A fitted model's guesses (not first-principles results)

[ML-r²SCAN+rVV10] CuRbO3(0001) (R-3, rhombohedral): E_surf = 0.26 J m⁻²
[ML-r²SCAN+rVV10 with HSE06 band edges] CuAl (10-1) contact to Cs2O (0001) (remark: this method failed a lab check): Φ_Bn = 1.70 eV
[ML-hybrid DFT (HSE06)] BaSiN2 (P21/c, monoclinic), N interstitial (remark: further charges may be stable): (+/0) donor level above the valence band = 0.58 eV
[ML-RPBE] Pd2MnIn (Fm-3m), (110) surface: N adsorption energy (RPBE) = 0.75 eV
[ML-RPBE] NiCuSb2(100) (Pnnm, orthorhombic): C adsorption energy (RPBE) = 3.81 eV
[ML-r²SCAN and r²SCAN+rVV10] NaH (Fm-3m, cubic): static dielectric constant ε_0 = 7.0
[ML-DFT (r2SCAN)] YBa on amorphous Al2O3 with 4.5 O/nm² between them (remark: a learned potential made the glass; this method failed a lab check): EWF = 3.08 eV
[ML-r²SCAN+U] Ni3HfO5 (Pc, monoclinic): electron effective mass = 6.6 m₀
[ML-DFT (r2SCAN)] AcTa11Si24(100) (C2, monoclinic): work function φ = 3.93 eV
[ML-DFT (r2SCAN)] La3RhSn(100) (Pnma, orthorhombic): work function φ = 2.48 eV
[ML-DFT (r2SCAN)] Mo3O5(OH) (P222, orthorhombic): modulus of elasticity in shear = 84 GPa
[ML-r²SCANh] BaSr2Mg6Be6As10 (P21/c, monoclinic) (remark: without LO-TO splitting): highest phonon wavenumber at q = 0 (without LO–TO splitting) = 520 cm⁻¹
[ML-HSE06 with spin–orbit coupling] In0.0625Ga0.9375As0.75Sb0.25/Al0.5625Ga0.4375As0.375Sb0.625 grown on InP(001) (remark: this method failed a lab check): valence-band edge of the first layer above that of the second layer = 0.02 eV
[ML-DFT (PBEsol)] CuC3 (Pm-3m, cubic): bulk resistivity at room temperature = 8.5 uOhm cm
[ML-DFT (r2SCAN)] Zn2Pd (I4/mcm, tetragonal): predicted band gap = 0.00 eV
[ML-r²SCAN with HSE06 band edges] Mo3Ga in contact with β-Ga2O3 (010) (remark: this method failed a lab check): Φ_Bn = 0.53 eV